Estimated by a model fitted to DFT

surrogate HSE06 run on wurtzite AlN, C_N-P_Al complex finished: binding energy (positive if they attract) (Fermi level at the valence band's top) = -0.78 eV
estimated HSE06 run on hexagonal GaN, K_Ga-Mg_Ga complex finished: pair binding energy (K_Ga(+1) + Mg_Ga(-1) → K_Ga–Mg_Ga(0)) = 0.82 eV
ML-estimated HSE06 run on wurtzite BeO, Ba occupying one Be site in the first coordination shell of F on the O sublattice finished: binding energy when E_F lies at mid-gap = 1.18 eV
ML-HSE06 run on hexagonal GeO2, Cu_Ge substitutional defect with a single Al atom replacing Ge as its nearest neighbour finished: binding energy of the complex formed via Al_Ge(-1) + Cu_Ge(0) → Al_Ge–Cu_Ge(-1) = 0.9 eV
ML-HSE06 run on ZnO, complex formed by a vanadium interstitial and Lu replacing Zn finished: pairing energy (Lu_{Zn}⁺¹ + vanadium_{i}⁺² ⇌ (Lu_{Zn}–vanadium_{i})⁺³, positive = bound) = -0.96 eV
ML-predicted HSE06 run on baddeleyite (ZrO2), B_Zr-S_O complex finished: association energy for B_Zr(0) + S_O(+6) → B_Zr–S_O(+6) = 3.41 eV
ML-estimated HSE06 run on HfZrO4 (Pc), Re on Hf's site next to Y on Hf's site, an ordered alloy finished: binding energy (positive if they attract) (Re_Hf(-2) + Y_Hf(-1) → Re_Hf–Y_Hf(-3)) = -0.18 eV
estimated HSE06 run on crystalline InGaZnO4, with Ga and Zn ordered in rows, 1NN complex of the Sn_Zn substitutional defect with Ta on the Ga sublattice finished: association energy for Sn_Zn(+1) + Ta_Ga(+2) → Sn_Zn–Ta_Ga(+3) = -0.63 eV
surrogate HSE06 run on monoclinic HfO2, substitutional F on the O site and substitutional Mn on the Hf site on neighbouring sites finished: complex binding energy for total charge -1 = 0.9 eV
estimated HSE06 run on α-Al2O3, nearest-neighbor pair of a Sb_Al substitution and F substituting for O finished: binding energy with the Fermi level at mid-gap = -0.34 eV
ML-estimated HSE06 run on CuAu-I ordered InGaAs2, interstitial Cl with interstitial Mn as its nearest neighbour, an ordered alloy finished: equilibrium binding energy at the conduction band's bottom = 0.76 eV
ML-estimated HSE06 run on diamond cubic Si (Fd-3m), In replacing a Si atom paired with Ti on the Si site finished: defect-pair binding energy for In_Si(0) + Ti_Si(0) + h⁺ → In_Si–Ti_Si(+1) = 0.5 eV
ML-predicted HSE06 run on ZB InP, one Ga atom in place of a host P atom directly beside interstitial In finished: complex binding energy, Ga_P(0) + In_i(+1) → Ga_P–In_i(+1) = 1.87 eV
ML-HSE06 run on rhombohedral LaAlO3 (R-3c), Nb on Al's site next to interstitial Cl finished: energy released by the reaction Nb_Al(+2) + Cl_i(+1) → Nb_Al–Cl_i(+3) = 0.02 eV
estimated HSE06 run on bixbyite In2O3 (Ia-3), complex of Sc on the In sublattice and substitutional Ca on the In site at nearest-neighbour separation finished: binding energy (positive if they attract) (Ca_In(-1) + Sc_In(0) → Ca_In–Sc_In(-1)) = 0.06 eV
ML-HSE06 run on 2H-WSe2, Be at a W site paired with an I_Se substitution finished: binding energy (positive if they attract) (Be_W(-3) + I_Se(+1) → Be_W–I_Se(-2)) = 1.66 eV